* scandium aluminum boride (Sc2Al3B5) (space group Imm2): ML-DFT (r2SCAN) elastic tensor component C12 73 GPa
* CaPdPtIn2 intermetallic (space group P-3m1): ML-DFT (r2SCAN) elastic tensor component C12 77 GPa
* YNi4Zn2 intermetallic (space group I4/mmm): ML-DFT (r2SCAN) elastic tensor component C12 117 GPa
* CdAg5B2RuPt4 (space group Cm): ML-DFT (r2SCAN) elastic tensor component C12 118 GPa
* Ba4Al6ZnIn2Ni8 (space group P3m1): ML-DFT (r2SCAN) elastic tensor component C12 46 GPa
* Mg6Se2SF6 (space group R3): ML-DFT (r2SCAN) elastic tensor component C12 51 GPa
* AgRuCu intermetallic (space group Imma): ML-DFT (r2SCAN) elastic tensor component C12 114 GPa
* CoN (space group P63/mmc): ML-DFT (r2SCAN) elastic tensor component C12 175 GPa
* SiWO4 (space group C2/m): ML-r2SCAN+U elastic tensor component C12 99 GPa
* Ba9AcCd6Cu7As14 (space group Pm): ML-r2SCAN+rVV10 elastic tensor component C12 34 GPa
* TeGa6Sc (space group P4/mmm): ML-DFT (r2SCAN) elastic tensor component C12 48 GPa
* GeBrCl (space group Pnma): ML-r2SCAN+rVV10 elastic tensor component C12 9 GPa
* cobalt gold sulfide (CoAuS4) (space group P2/m): ML-r2SCAN+rVV10 elastic tensor component C12 36 GPa
* LuPtAu intermetallic (space group P-62m): ML-DFT (r2SCAN) elastic tensor component C12 125 GPa
* Y4Se2S (space group R-3m): ML-r2SCAN+rVV10 elastic tensor component C12 43 GPa
* copper magnesium aluminum sulfide (Cu2MgAlS4) (space group I-42m): ML-r2SCAN+rVV10 elastic tensor component C12 69 GPa
* Cs4KLiGa2F12 (space group R-3m): ML-DFT (r2SCAN) elastic tensor component C12 25 GPa
* Sc4PdGa3 intermetallic (space group Pmm2): ML-DFT (r2SCAN) elastic tensor component C12 86 GPa
* Ca2NiRh3 intermetallic (space group R-3m): ML-DFT (r2SCAN) elastic tensor component C12 99 GPa
* TaZn2 (space group I4/mmm): ML-DFT (r2SCAN) elastic tensor component C12 92 GPa
* Y5CTe4 (space group I4): ML-DFT (r2SCAN) elastic tensor component C12 37 GPa
* Cr2Sb2S11 (space group R-3m): ML-r2SCAN+rVV10 elastic tensor component C12 25 GPa
* Ru2CoAl4 intermetallic (space group Cmmm): ML-DFT (r2SCAN) elastic tensor component C12 109 GPa
* nickel aluminum carbide (Ni4Al5C) (space group C2/m): ML-DFT (r2SCAN) elastic tensor component C12 108 GPa